# Predictions of a model fitted to DFT for possibly hypothetical materials (not simulated directly)

With ML-r²SCAN+rVV10, we obtain for MgBi$_{2}$ [Cmcm] an imaginary dielectric function ε$_{2}$ (interband only) at 0.75 eV of 54.

Calculations on La$_{3}$Pt$_{2}$Ga$_{9}$ [Immm] with ML-r2SCAN yield an imaginary dielectric function ε$_{2}$ (interband only) at 0.75 eV of 40.7.

With ML-r2SCAN, we obtain for Hf4AuC2 [Cmcm] an imaginary dielectric function ε$_{2}$ (interband only) at 0.75 eV of 36.9.

With ML-r2SCAN, we obtain for NaCa [Fd-3m] an imaginary dielectric function ε$_{2}$ (interband only) at 0.75 eV of 13.1.

With ML-r2SCAN, we obtain for La$_{8}$AsIr$_{2}$ [Immm] an imaginary dielectric function ε$_{2}$ (interband only) at 0.75 eV of 57.

With ML-r2SCAN, we obtain for NbNi$_{4}$Pt [F-43m] an imaginary dielectric function ε$_{2}$ (interband only) at 0.75 eV of 87.

With ML-r2SCAN, we obtain for Sr2Pd4SiSb3 [P-4m2] an imaginary dielectric function ε$_{2}$ (interband only) at 0.75 eV of 36.7.

Calculations on Ca6SnSb2 [P-62m] with ML-r2SCAN yield an imaginary dielectric function ε$_{2}$ (interband only) at 0.75 eV of 4.01.

Calculations on Mg$_{4}$Rh$_{2}$GeH [P-6m2] with ML-r2SCAN yield an imaginary dielectric function ε$_{2}$ (interband only) at 0.75 eV of 25.3.

Calculations on Fe$_{4}$Rh$_{3}$Ir$_{9}$ [Pm-3n] with ML-r2SCAN yield an imaginary dielectric function ε$_{2}$ (interband only) at 0.75 eV of 118.

Calculations on Pd$_{2}$P$_{3}$ [P-6m2] with ML-r2SCAN yield an imaginary dielectric function ε$_{2}$ (interband only) at 0.75 eV of 29.9.

Calculations on PtCuGeSi [P4/nmm] with ML-r2SCAN yield an imaginary dielectric function ε$_{2}$ (interband only) at 0.75 eV of 35.6.

Calculations on HfCuGe$_{2}$ [P4/nmm] with ML-r2SCAN yield an imaginary dielectric function ε$_{2}$ (interband only) at 0.75 eV of 33.7.

Calculations on Y$_{2}$CrSi$_{6}$ [Pbam] with ML-r2SCAN yield an imaginary dielectric function ε$_{2}$ (interband only) at 0.75 eV of 40.3.

With ML-r2SCAN, we obtain for TiVIn$_{2}$SbPd$_{10}$ [P3m1] an imaginary dielectric function ε$_{2}$ (interband only) at 0.75 eV of 48.6.

Calculations on La7FeNi4Au10 [Imm2] with ML-r2SCAN yield an imaginary dielectric function ε$_{2}$ (interband only) at 0.75 eV of 47.5.